ML estimates for real and hypothetical materials (not first-principles results)

[ML-r2SCAN] amorphous Mg41Nb33Ge15Si11 oxide (remark: a learned potential made the glass): static dielectric constant = 13
[ML-r2SCAN+rVV10] Ag6(SO4)(SeO4)F2 (F-43m, cubic): shear modulus = 9 GPa
[ML-r2SCAN with HSE06 band edges] SiGeTeO6 (P312, trigonal), V(O) defect, under the most favorable growth conditions for the defect (remark: further charges may be stable): formation energy with Fermi level in mid gap = 2.3 eV
[ML-r2SCAN+rVV10 with HSE06 band edges] LiZn2AlS4 (Pmn2_1, orthorhombic), V(Zn) defect (remark: further charges may be stable): transition level above valence band (0/-1) = 1.1 eV
[ML-HSE06 + SOC] Zn0.75Mg0.25S0.8125Te0.1875/In0.5Ga0.5As on GaAs(001) (remark: this method failed a lab check): hole barrier from the first layer into the second = -1.1 eV
[ML-HSE06] AgGa3As2S2 (P-4m2, tetragonal), In(Ga) defect (remark: further charges may be stable): transition level above valence band (0/-1) = 1.6 eV
[ML-r2SCAN] SrLaPdAg (Amm2, orthorhombic): formation energy = -0.5 eV/atom
[ML-r2SCAN+rVV10 with HSE06 band edges] Cu2BeSiTe4 (I-42m, tetragonal), Li(Be) defect (remark: further charges may be stable): transition level above valence band (0/-1) = 0.0 eV
[an ML model of a learned potential] non-crystalline silicon scandium oxynitride (Sc/(Si+Sc) = 0.2, N/(N+O) = 0.16): density = 2.6 g/cm³
[ML-r2SCAN+rVV10] Cd9In6SnTe15Se5 (P-1), (100) surface: ionization energy = 5.5 eV
[ML-r2SCAN+rVV10 with HSE06 band edges] Ag(111) coating on SiC(110) (zinc blende type): electron barrier = 0.6 eV
[ML-r2SCAN] a-W0.63Zn0.37 (remark: a learned potential made the glass; the modulus is about 15% above a fully relaxed glass's): Young's modulus = 171 GPa
[ML-r2SCAN] K2AcReN4 (Pmn2_1, orthorhombic): hole mass = 4 m_e
[an ML model of a learned potential] non-crystalline Si0.38Ta0.34Y0.18Ti0.1O2.08: density = 4.7 g/cm³
[ML-r2SCAN] Be in the Al matrix (T = 450 K): free energy of segregation to grain boundaries = -0.4 eV
[ML-r2SCAN+rVV10] CuC8H16S4I (I4, tetragonal): hole mass = 17 m_e